{"compound": "Y7Sc9Al12Ir6Rh", "space_group": "Amm2", "method": "ML-r2SCAN", "plasma frequency [eV]": 2.3}